PdSb₂/AlP(110) interface
functional: ML-DFT (r2SCAN)
specific interface energy γi: 1.1 J m⁻²

a-Si–La–Ta–O–N (17.8 at.% Si, 13.3 at.% La, 6.8 at.% Ta, 41 at.% O and 21.1 at.% N)
functional: ML-DFT (r2SCAN)
remark: a learned potential made the glass
estimated electronic band gap taking tail states into account: 2.9 eV

monoclinic Rb₂TlCrF₆ (Cc)
functional: ML-r2SCAN+U
shear modulus: 15 GPa

rhombohedral ZnFe₂GeW₂ (R3)
functional: ML-r2SCAN+rVV10
plasma frequency: 1.7 eV

(010)-oriented triclinic Cu₂IrW₂O₉ surface (P-1), from the bulk band edges
functional: ML-DFT (r2SCAN)
VBM depth below vacuum: 5.5 eV

cubic Li₃NbS₄ (I-43m), Mg-for-S substitution
functional: an ML model of the study of a defect (r2SCAN+rVV10, against HSE06's band edges)
remark: further charges may be stable
ΔHf of the defect at EF = E_VBM + Eg/2 in its most favorable growth limit: 1.8 eV

Ir(111) on NaF(001) (rock salt structure)
functional: ML-r2SCAN+rVV10 with HSE06 band edges
n-type barrier height: 5.0 eV

Sr₃Sn₂O₇(100) deposited on PtP₂(100)
functional: ML-r2SCAN+rVV10
remark: this method failed a lab check
interfacial work of separation: 1.2 J m⁻²

C₄₉-TiSi₂/H-terminated diamond(110) interface
functional: ML-DFT (r2SCAN)
specific interface energy γi: 0.7 J m⁻²

Na2Ca2Mo3O12 (Pna21)
functional: ML-r2SCAN+U
estimated E_gap: 4.3 eV

a-TiSeS (atomic ratio Ti:Se:S = 18:36:46)
functional: ML-r2SCAN with HSE06's shift
remark: a learned potential made the glass; this method failed a lab check
estimated Tauc-plot optical bandgap: 1.5 eV

(01-12)-oriented rhombohedral Ba₂PtSe surface (R-3m), from the bulk band edges
functional: ML-DFT (r2SCAN)
VBM depth below vacuum: 4.0 eV

monoclinic Hf₅Ti₄V₆Rh₅ (P2/m)
functional: ML-DFT (r2SCAN)
plasma frequency: 2.2 eV

tetragonal BaLa₂ZnS₅ (I4/mcm), Hf-for-La substitution
functional: ML-r2SCAN with HSE06 band edges
remark: further charges may be stable
trap level Et − Ev (+1/0): 2.1 eV

GaAs₀.₁₂₅P₀.₈₇₅/In₀.₁₂₅Al₀.₈₇₅As heterojunction on InP(110)
functional: ML-HSE06 + spin-orbit coupling
remark: this method failed a lab check
Ev(GaAs₀.₁₂₅P₀.₈₇₅) - Ev(In₀.₁₂₅Al₀.₈₇₅As): 0.3 eV

amorphous SiO₂/HfO₂ gate stack with 75% Y–25% Be oxide dipole layer
functional: ML-DFT (r2SCAN)
remark: a learned potential made the glass; this method failed a lab check; the HfO2 is largely crystalline
gate threshold voltage shift: -0.30 V

monoclinic Mg₄Ti₅GeO₁₆ (Cm)
functional: ML-DFT (r2SCAN)
ion-clamped dielectric constant (r²SCAN): 4.4

GeO2 (P42/nmc), N on O's site
functional: ML-r2SCAN+rVV10 with HSE06 band edges
remark: further charges may be stable
trap level Et − Ev (0/-1): 2.9 eV

cubic CdSe(110) contacted by PdGe(111), fit 2
functional: ML-r2SCAN+rVV10 with HSE06 band edges
remark: this method failed a lab check
n-type barrier height: 0.1 eV

a-GeSbSe (atomic ratio Ge:Sb:Se = 6:22:72)
functional: ML-r2SCAN with HSE06's shift
remark: a learned potential made the glass; this method failed a lab check
estimated Tauc-plot optical bandgap: 1.3 eV

BiOI bilayer
functional: ML-r2SCAN+rVV10
remark: this method failed a lab check
work of adhesion: 0.27 J m⁻²

(112)-oriented orthorhombic La₂TaN₃ surface (Immm)
functional: ML-DFT (r2SCAN)
surface energy: 1.1 J m⁻²

In₀.₈₁₂₅Ga₀.₁₈₇₅P/In₀.₅₆₂₅Al₀.₁₈₇₅Ga₀.₂₅As heterojunction on InP(001)
functional: ML-HSE06 + spin-orbit coupling
remark: this method failed a lab check
Ev(In₀.₈₁₂₅Ga₀.₁₈₇₅P) - Ev(In₀.₅₆₂₅Al₀.₁₈₇₅Ga₀.₂₅As): -0.3 eV

(10-14)-oriented rhombohedral HfW₄C₅ surface (R3m)
functional: an ML model of the study of adsorption in HSE06+D4 (starting from r2SCAN's structures)
adsorption energy of fluorine from HSE06 with the D4 dispersion correction: -2.1 eV